Predictions of a model fitted to DFT for known or invented materials.

We ran ML-r²SCAN on a (0001) slab of trigonal potassium scandium tungstate (KScW2O8) [P-3m1] and found that its estimated E_gap at the surface is 4.74 eV.

When La3Ni3Si2 [Pnma] is calculated with ML-r²SCAN, the total DOS at the Fermi energy is 0.64 per eV per atom.